Please note that all values here are machine-learned estimates of the indicated method's results, not actual calculations or measurements. Some random noise has been added.

[ML-r2SCAN+rVV10] The work of separation (relaxed, with the impurity staying on whichever surface gives the lower energy) for the interface between NiAl(110) and VC(001) containing 13.0 atoms of chlorine per square nanometre (remark: this method has passed no lab check, and failed one on pairs that react) is about 0.5 J/m^2.
For the relaxed work of separation (impurity left on the energetically preferred surface) of Pt(111) on Al₂SiO₅(001) with oxygen at a dose of 2.5e14 cm^-2 between them (remark: this method failed a lab check: a work of adhesion's change between two substrates), ML-r2SCAN+rVV10 yields about 0.96 J/m^2.
Note on a layer of CoAl(110) on a substrate of baddeleyite-structured ZrO₂(1̄11) with 9.8e14 atoms/cm² of nitrogen sandwiched between them (remark: not checked against measurements): interfacial work of separation with ML-r2SCAN is about 1.6 J/m^2.
Density functional theory with ML-r2SCAN puts the relaxed separation work (lower of the values for leaving the impurity on the film or on the substrate) for the interface between TiAl(101) and Pd-terminated PdCoO₂(0001) containing hydrogen impurities at 2.9e14 cm⁻² (remark: not checked against measurements) at 4.25 J/m^2.
Note on the CuAu(101)/rock salt-structured TaN(110) stack with oxygen impurities at 1.2e15 cm⁻² between the layers (remark: not checked against measurements): relaxed separation work (lower of the values for leaving the impurity on the film or on the substrate) with ML-r2SCAN is 0.08 J/m^2.
Question: For Na(110) on B-terminated MoB₂(0001) with 1.4e14 atoms/cm² of manganese where the two meet (remark: not checked against measurements), what is the work of separation after relaxation in ML-r2SCAN? Answer: 1.67 J/m^2.
The table lists the ML-r2SCAN impurity-modified work of separation for an interface holding 1/3 ML of magnesium between K(110) and N-terminated Ta₂N(0001) (remark: not checked against measurements) as about 1.05 J/m^2.
The relaxed separation work that ML-r2SCAN assigns to RuB₂(110) coated with Sb(0001), with an amount of carbon equivalent to 1.25 ML at the boundary (remark: not checked against measurements) is 0.59 J/m^2.
ML-r2SCAN+rVV10 puts the relaxed separation work for W(110) on YF₃(001) with a sheet density of 5.7e14 phosphorus atoms per cm² where the two meet (remark: this method failed a lab check: a work of adhesion's change between two substrates) at 0.60 J/m^2.
Note that the ML-r2SCAN+rVV10 relaxed separation energy per unit area for the In(101)/MgF₂(110) boundary decorated with 8.1 atoms of fluorine per square nanometre (remark: this method failed a lab check: a work of adhesion's change between two substrates) is 1.0 J/m^2.
What does ML-r2SCAN give for the relaxed film-substrate work of separation of the Ce(111)/PtCoO₂(112̄0) interface with boron at a dose of 1.3e15 cm^-2 (remark: not checked against measurements)? about 3.45 J/m^2.
Property: work of separation after relaxation; system: the Tl(0001)/V-terminated VB₂(0001) stack with 0.86 ML of nitrogen between the layers (remark: not checked against measurements); ML-r2SCAN value: 0.77 J/m^2.
The ML-r2SCAN+rVV10 data give the work of separation (relaxed, with the impurity staying on whichever surface gives the lower energy) for a layer of Pt(111) on a substrate of LiCl(110) with fluorine at a coverage of 0.45 ML sandwiched between them (remark: this method failed a lab check: a work of adhesion's change between two substrates) as 1.12 J/m^2.
With exchange and correlation described by ML-r2SCAN, the work of adhesion (energy per area to part the interface into relaxed surfaces, leaving the impurity where the energy is lower) for In(101) on Ta-terminated tungsten carbide-structured TaN(0001) with 9.0e14 hydrogen atoms per square centimetre where the two meet (remark: not checked against measurements) is about 1.6 J/m^2.
